Estimated by a model fitted to DFT

With surrogate r2SCAN+rVV10, we obtain for Fdd2 PtF4(010) on Fm-3m Li2Te(111) a work of separation of 1.58 J/m².

Calculations on TaMoN (001) (P4/nmm) on C (111) (Fd-3m) with surrogate r2SCAN+rVV10 (remark: this method failed a lab check: work of separation) yield a work of separation of 3.68 J/m².